Approximate values from a learned model for known or invented materials (not calculations)

When ZrNb5Fe6 (Immm) is calculated with ML-DFT-r2SCAN, the absorptive part of the interband relative permittivity at 3 eV is 22.0. When Ag1 Ir1 Zn6 (Pmm2, no. 25) is calculated with ML-DFT-r2SCAN, the absorptive part of the interband relative permittivity at 3 eV is 14.4. We ran ML-DFT-r2SCAN on La2ScIr4As3 (Pc) and found that its absorptive part of the interband relative permittivity at 3 eV is 16.3. We ran ML-DFT-r2SCAN on Ba1 Cu2 P2 (I4/mmm, no. 139) and found that its absorptive part of the interband relative permittivity at 3 eV is 7.42. We ran ML-DFT-r2SCAN on As1 Co9 Nb1 Sb3 (P-6m2, no. 187) and found that its absorptive part of the interband relative permittivity at 3 eV is 16.2. We ran ML-DFT-r2SCAN on Ba2 La1 Zn4 (Cmmm, no. 65) and found that its absorptive part of the interband relative permittivity at 3 eV is 6.26. When Ag6 Au6 Co1 Ge1 Si4 (C2/m, no. 12) is calculated with ML-DFT-r2SCAN, the absorptive part of the interband relative permittivity at 3 eV is 12.1. We ran ML-DFT-r2SCAN on Fe7Bi (Fm-3m) and found that its absorptive part of the interband relative permittivity at 3 eV is 15.2. When Zr8MnCu3Ir2Rh (P-3m1) is calculated with ML-DFT-r2SCAN, the absorptive part of the interband relative permittivity at 3 eV is 12.4. We ran ML-DFT-r2SCAN on Cu2 Ir9 Mg5 W1 (Fmm2, no. 42) and found that its absorptive part of the interband relative permittivity at 3 eV is 16.8. When Ca2IrZn3As4 (P-4m2) is calculated with ML-DFT-r2SCAN, the absorptive part of the interband relative permittivity at 3 eV is 12.0. When LaPd5Ga2 (Immm) is calculated with ML-DFT-r2SCAN, the absorptive part of the interband relative permittivity at 3 eV is 11.5. When Ga3 Pt1 Zn3 (P6_3/m, no. 176) is calculated with ML-DFT-r2SCAN, the absorptive part of the interband relative permittivity at 3 eV is 13.8. When Pt1 Ta2 Te6 (C2/m, no. 12) is calculated with ML-r²SCAN+rVV10, the absorptive part of the interband relative permittivity at 3 eV is 11.3. When Al1 Ga3 Y2 Zn4 (P-4m2, no. 115) is calculated with ML-DFT-r2SCAN, the absorptive part of the interband relative permittivity at 3 eV is 20.5. We ran ML-DFT-r2SCAN on Al3 Ca3 Ge12 N3 Y8 (C2/m, no. 12) and found that its absorptive part of the interband relative permittivity at 3 eV is 15.1.